Wherever a method is named below, the value is a machine-learned estimate of what it would give, not a calculation or measurement. Some random noise has been added.

The estimated DFT-HSE06 value of the interstitial-to-cluster binding energy for a single Na interstitial bound to a complex of one vacancy and two Ga on adjoining lattice sites in α-germanium (remark: all defects neutral) is 1.7 eV.
Density functional theory with estimated r²SCAN+rVV10 puts the relaxed interfacial work of separation for the Rh(001)/ScPO₄(100) (zircon type) boundary decorated with H at 6.1 atoms per nm² (remark: this method failed a lab check: a work of adhesion's change between two substrates) at 0.8 J/m².
As for an interstitial N atom at the interface that Si(100) forms with Nb₂O₅ (remark: an idealized interface; a learned potential made the glass), the dopant segregation energy with estimated DFT-r2SCAN comes out at -0.9 eV.
The estimated DFT-r2SCAN prediction for the energy of segregation (dopant at the optimal interface site minus dopant in the semiconductor) of the Sb (arsenic type)/Si(100) interface with a single Cr interstitial (remark: an idealized interface) is -0.2 eV.
For reference, the estimated r²SCAN+rVV10 interfacial work of separation (both surfaces relaxed, impurity retained by the one that binds it more strongly) for the Bi(0001)/W-terminated W₂B(001) (CuAl2 type) junction incorporating 7.3e14 O atoms per square centimetre (remark: this method has passed no lab check, and failed one on pairs that react) is 1.06 J/m².
With estimated DFT-HSE06, the binding energy of the complex (positive if bound) for neutral defects for P substituting for N neighboring an interstitial Na atom in Ga1 N1 is 0.83 eV.
[estimated DFT-r2SCAN] The segregation energy (final minus initial energy as the dopant leaves the semiconductor interior for the best interface site) for the C-on-Ge substitution at the interface of Ge(111) with an overlayer of Yb (remark: an idealized interface) is about -1.1 eV.
The binding energy (positive if they attract) (between neutral defects) that estimated DFT-HSE06 assigns to a pair made of a chlorine atom occupying a sulfur lattice site and a tantalum interstitial defect (Cl(S)–Taᵢ) in 2H-tungsten disulphide (P6₃/mmc, no. 194) is about 0.48 eV.
Question: For the complex formed by a bismuth substitutional on oxygen and interstitial aluminum (Bi_O–Al_i) in quartz (SiO2) (P3_221, No. 154), what is the association energy (energy released on pairing) for neutral pair from neutral constituents in estimated DFT-HSE06? Answer: 3.8 eV.
Here the binding energy (positive if they attract) (between neutral defects) for a Br–Fe defect pair (Br_Si–Fe_i) in zincblende Si0.5Ge0.5 (F-43m, No. 216, an ordered alloy) is given by estimated DFT-HSE06 as 1.51 eV.
The estimated DFT-HSE06 value of the attachment energy (one extra neutral interstitial joining a neutral cluster, positive if bound) for the Ga2V complex in Ge after capturing an extra Ti atom between lattice sites is 2.4 eV.
When an interstitial Fe atom adjacent to Cl substituting for As in zinc-blende gallium arsenide (F-43m, cubic) is treated with estimated DFT-HSE06, the binding energy (positive if they attract) (between neutral defects) is 0.64 eV.
Density functional theory with estimated DFT-HSE06 puts the association energy (neutral defects, positive means attraction) for Ba on Ga's site next to interstitial Ta in wurtzite GaN (P63mc) at 3.8 eV.
Property: interfacial work of separation; system: W(110) on CaZrO₃(001) (orthorhombic perovskite type) with 0.50 ML of S where the two meet (remark: this method failed a lab check: a work of adhesion's change between two substrates); estimated r²SCAN+rVV10 value: about 0.4 J/m².
